Q: What does ML-r2SCAN with HSE06 band edges give for the point defect Hᵢ in NiSi₃As₂ [P1] (in the growth that favours it most) (remark: further charges may be stable)?
A: The formation energy with the Fermi level at midgap is 1.23 eV.

Task: estimate the ML-DFT-r2SCAN result for a Sb₃Ni gate on ZrO₂ (remark: a learned potential made the glass).
Answer: W_sep (unrelaxed) 0.23 J/m²

Q: What does an ML model of a dielectric-dependent hybrid with spin–orbit coupling give for the PbTiO₃/YGaO₃ heterojunction, pseudomorphic on GdScO₃(001) (remark: this method failed a lab check)?
A: The conduction band offset of the second layer with respect to the first layer is 2.14 eV.

Q: What does ML-DFT-r2SCAN give for LuBTe₃S₃O₁₅ [P1̄]?
A: The average lattice thermal conductivity κ_L at room temperature without isotope scattering (Boltzmann transport equation, r2SCAN) is 1.42 W/m-K.

Task: estimate the ML-r2SCAN with HSE06 band edges result for the point defect Si_As in FeAs₄ [C222₁] (remark: further charges may be stable).
Answer: trap level E_t − E_v (0/-) 0.32 eV

Q: What does ML-r2SCAN+rVV10 give for glassy Al₀.₂₃As₀.₃₃Se₀.₄₄ (remark: a learned potential made the glass)?
A: The formation energy per atom is -0.47 eV atom⁻¹.

Task: estimate the ML-DFT-r2SCAN result for Ba₅Si₂Te [Fdd2].
Answer: B_0 23.6 GPa

Task: estimate the ML-DFT-r2SCAN result for HoNiGe5 [Cmcm] (remark: 4f levels left out).
Answer: predicted energy band gap 0.00 eV

Q: What does ML-DFT-r2SCAN give for Ca2IrHfAg6 [P21/c]?
A: The shear modulus μ is 27.6 GPa.

Q: What does ML-r2SCAN with HSE06 band edges give for the point defect Sr_Ca in CaS [Fm3̄m] (in the growth that favours it most) (remark: further charges may be stable)?
A: The formation energy with the Fermi level at midgap is 0.18 eV.

Q: What does ML-r2SCAN with HSE06 band edges give for the point defect Oᵢ in Ra₄Ga₂Bi₂B₂O₁₃ [P2₁/c] (remark: further charges may be stable)?
A: The trap level E_t − E_v (+/0) is 0.61 eV.

Q: What does ML-r2SCAN with HSE06 band edges give for PtSn2 on ZnTe(001) (remark: this method failed a lab check)?
A: The n-type Schottky barrier height is 1.26 eV.

Task: estimate the ML-DFT-r2SCAN result for La3Lu on amorphous ZrO2 (remark: a learned potential made the glass; this method failed a lab check).
Answer: effective work function 3.59 eV

Q: What does ML-DFT-r2SCAN give for MgSc2Ga2O7 [P63mc]?
A: The shear modulus μ is 80 GPa.

Task: estimate the ML-DFT-r2SCAN result for PdAg₂Mg₃ [P4/mmm].
Answer: predicted energy band gap 0.00 eV

Task: estimate the ML-r2SCAN+rVV10 result for glassy Hf₀.₅₉Zr₀.₂₅La₀.₁₆O₁.₉₂ (remark: a learned potential made the glass).
Answer: formation energy per atom -3.74 eV atom⁻¹

Task: estimate the ML-r2SCAN+rVV10 result for NH₄PbBr₃ [Pnma].
Answer: hole effective mass m_p* 0.77 m0

Task: estimate the ML-r2SCAN+rVV10 with HSE06 band edges result for P63/mmc BN(0001) on Cmcm La3TaO7(100).
Answer: valence band offset of the film with respect to the substrate -2.45 eV

Q: What does an ML model of a learned potential give for glassy silicon magnesium oxynitride (Mg/(Si+Mg) = 0.28, N/(N+O) = 0.4)?
A: The ρ_mass is 2.72 g/cm^3.

Q: What does ML-r2SCAN+rVV10 give for Sr₄SbNTe [Cmcm]?
A: The conduction-band effective mass is 0.33 m0.

Q: What does ML-DFT-r2SCAN give for La₃Mg₂₆Co₃Pd₁₂ [P6̄m2]?
A: The shear modulus μ is 26.1 GPa.

Task: estimate the ML-DFT-r2SCAN result for Gd7BiNb8O32 [C2].
Answer: shear modulus μ 58 GPa

Task: estimate the ML-r2SCAN+rVV10 result for glassy Sn₀.₅₁Ga₀.₃₉Sr₀.₁O₁.₇ (remark: a learned potential made the glass).
Answer: elastic modulus (E) 117 GPa

Task: estimate the ML-DFT-r2SCAN result for La₈Sc₈Mn₅Ge₅S₂ [I4̄].
Answer: B_0 60 GPa